Surrogate-model predictions

{"formula": "zircon-type O₄SiZr", "sg": "I4₁/amd", "case": "Hf diffusing interstitially, q = +2", "xc": "ML-HSE06 hybrid DFT", "migration barrier [eV]": 0.56}
{"formula": "CaF2", "sg": "Fm-3m", "case": "interstitial F next to interstitial vanadium (V, which isn't a vacancy)", "xc": "estimated HSE06 hybrid DFT", "remark": "shallow levels aren't counted", "transition level above valence band (+1/0) [eV]": 5.9}